Approximate values from a learned model for materials that may not exist (not calculations).

We ran ML-DFT (r2SCAN) on Mn2Zn5 (C2/m) and found that its plasma frequency ωp is 4.04 eV. We ran ML-DFT (r2SCAN) on Th5Au4 (P63/mcm) and found that its plasma frequency ωp is 2.79 eV.